Estimates from a network trained on simulations for materials that may not exist.

| Compound | Symmetry | Method | Electron effective mass m* [m₀] |
|---|---|---|---|
| AgBiBr4 | C2/c | ML-r2SCAN+rVV10 | 1.28 |
| C4H14Cl2N2Pd | #2 | ML-r2SCAN+rVV10 | 4.6 |
| MnBi2O4 | P42/mbc | ML-r2SCAN+U | 0.72 |
| CsKNa6F8 | Cmmm | ML-r2SCAN | 0.54 |